Crystal & Space group & Case & Functional & Remark & Ec − ε(+/0) [eV] \\
\hline
Sr3Zn9Te8Se4 & P-1, #2 & Zn antisite on the Te site & ML-DD-RSH-CAM & further charges may be stable & 1.3 \\
MgZnSe2 & R3m, #160 & Gd incorporated on the Zn sublattice & ML-r²SCAN+rVV10 with HSE06 band edges & further charges may be stable; 4f levels left out & 0.0 \\
Ba2CaTe3 & P-3m1 & Sb on Te's site & ML-hybrid DFT (HSE06) & further charges may be stable & 1.8 \\
SrSiO3 & Pm-3m & N on O's site & ML-r²SCAN with HSE06 band edges & further charges may be stable & 3.5 \\
Be2SnGeAs4 & I-4, #82 & Sb incorporated on the Ge sublattice & ML-r²SCAN with HSE06 band edges & further charges may be stable & 0.1 \\
CdZnSi2P4 & I-4, #82 & Tb incorporated on the Zn sublattice & ML-r²SCAN with HSE06 band edges & further charges may be stable; 4f levels left out & 0.2 \\
CsAgO & I4/mmm & Cl on O's site & ML-hybrid DFT (HSE06) & further charges may be stable & 0.8 \\
Mg2SiS4 & Pnma, #62 & Pr incorporated on the Mg sublattice & ML-r²SCAN with HSE06 band edges & further charges may be stable; 4f levels left out & 0.9 \\
AuOF & R-3, #148 & Cl incorporated on the O sublattice & ML-hybrid DFT (HSE06) & further charges may be stable & 1.1 \\
CdZnO2 & Pna2_1, #33 & Y incorporated on the Cd sublattice & ML-hybrid DFT (HSE06) & further charges may be stable & 0.0 \\
Mg8Hg3BeS12 & P1 & interstitial H & ML-r²SCAN with HSE06 band edges & further charges may be stable & 0.5 \\
AgCd2InSe4 & I-42m, #121 & La incorporated on the Ag sublattice & ML-hybrid DFT (HSE06) & further charges may be stable & 0.0 \\
magnesium orthogermanate (Mg2GeO4) & I4/mmm, #139 & F incorporated on the O sublattice & ML-hybrid DFT (HSE06) & further charges may be stable & 0.2 \\
Zn2Al2S5 & C2, #5 & S antisite on the Zn site & ML-hybrid DFT (HSE06) & further charges may be stable & 3.1 \\
P2Te3 & P2_1/c, #14 & P vacancy & ML-DD-RSH-CAM & further charges may be stable & 1.0 \\
AgZn3GaS5 & P1, #1 & Sr incorporated on the Ag sublattice & ML-hybrid DFT (HSE06) & further charges may be stable & 0.0 \\